A fitted model's guesses for known or invented materials

[ML-r2SCAN+rVV10] As3 Ge1 Hf8 Ni2 S8 (space group Cmcm, #63): longitudinal acoustic velocity = 4.6 km s⁻¹
[ML-r²SCAN] BaCa3U2 (space group Pmc21): longitudinal acoustic velocity = 2.9 km s⁻¹
[ML-r²SCAN] NaCu3Cr4O12 (space group Im-3): longitudinal acoustic velocity = 8.3 km s⁻¹
[ML-r²SCAN] B1 Li1 S4 Zn2 (space group I-42m, #121): longitudinal acoustic velocity = 6.2 km s⁻¹
[ML-r²SCAN] F6 Fr2 Pb1 (space group C2/c, #15): longitudinal acoustic velocity = 2.4 km s⁻¹
[ML-r2SCAN+rVV10] In4 Sb8 Sn1 Zn2 Zr1 (space group P212121, #19): longitudinal acoustic velocity = 3.7 km s⁻¹
[ML-r2SCAN+rVV10] Bi2 Mn2 Pd1 (space group P3m1, #156): longitudinal acoustic velocity = 3.0 km s⁻¹
[ML-r²SCAN] Mg8 N16 Sn7 Ti1 (space group Pmc21, #26): longitudinal acoustic velocity = 6.8 km s⁻¹
[ML-r²SCAN] B1 Ga4 Ir1 Sc4 Sn4 (space group P4mm, #99): longitudinal acoustic velocity = 4.4 km s⁻¹
[ML-r²SCAN] Ag1 Mo1 Pt2 (space group Pmma, #51): longitudinal acoustic velocity = 4.5 km s⁻¹
[ML-r2SCAN+U] CaNi2(VO4)2 (space group R-3): longitudinal acoustic velocity = 6.1 km s⁻¹
[ML-r2SCAN+rVV10] Au3 La5 Sb10 Zn2 (space group Cmm2, #35): longitudinal acoustic velocity = 3.7 km s⁻¹
[ML-r²SCAN] As1 Ir6 Pt2 Si2 (space group C2/m, #12): longitudinal acoustic velocity = 4.8 km s⁻¹
[ML-r²SCAN] Cr1 Si3 (space group P6222, #180): longitudinal acoustic velocity = 9.2 km s⁻¹
[ML-r2SCAN+rVV10] Ag2 Ga1 In1 S4 (space group I-42m, #121): longitudinal acoustic velocity = 4.3 km s⁻¹
[ML-r²SCAN] Cl3InSiN (space group Amm2): longitudinal acoustic velocity = 3.5 km s⁻¹
[ML-r²SCAN] Ca4IrPd12 (space group P6/mmm): longitudinal acoustic velocity = 4.4 km s⁻¹
[ML-r²SCAN] Pt3Hg2Bi2 (space group Cmcm): longitudinal acoustic velocity = 2.9 km s⁻¹
[ML-r²SCAN] Pt6 Sn1 Te2 (space group I4mm, #107): longitudinal acoustic velocity = 3.6 km s⁻¹
[ML-r²SCAN] Ba3Cu2Sc2O5S2 (space group I4/mmm): longitudinal acoustic velocity = 5.4 km s⁻¹
[ML-r²SCAN] C12 Sr1 Y1 (space group P4/mmm, #123): longitudinal acoustic velocity = 9.0 km s⁻¹
[ML-r2SCAN+rVV10] AuInTeSe (space group Cc): longitudinal acoustic velocity = 2.4 km s⁻¹
[ML-r²SCAN] Cu1 Ge1 Ni1 Se4 (space group Imma, #74): longitudinal acoustic velocity = 4.5 km s⁻¹
[ML-r²SCAN] Mo1 Ni4 Pt3 (space group I4/mmm, #139): longitudinal acoustic velocity = 5.0 km s⁻¹
[ML-r²SCAN] Pd2 Rh1 Sn3 Y3 (space group P-62m, #189): longitudinal acoustic velocity = 4.6 km s⁻¹
[ML-r²SCAN] Ga15 Ir12 La30 Rh9 Ru2 (space group Fmm2, #42): longitudinal acoustic velocity = 3.7 km s⁻¹
[ML-r2SCAN+U] Cu2 O4 Si1 (space group P21/m, #11): longitudinal acoustic velocity = 5.5 km s⁻¹
[ML-r²SCAN] Al12 Ca2 Sc2 Ta1 V3 (space group Cc, #9): longitudinal acoustic velocity = 6.9 km s⁻¹
[ML-r²SCAN] Al2 Ca3 Ga4 (space group P-6m2, #187): longitudinal acoustic velocity = 5.3 km s⁻¹
[ML-r2SCAN+rVV10] VIBrN3Cl2 (space group C2/c): longitudinal acoustic velocity = 2.5 km s⁻¹
[ML-r²SCAN] Al1 Pd1 Pt7 Te8 Zn1 (space group I4/mmm, #139): longitudinal acoustic velocity = 3.7 km s⁻¹
[ML-r²SCAN] Ge2 Mg2 Tb1 (space group I4/mmm, #139): longitudinal acoustic velocity = 4.6 km s⁻¹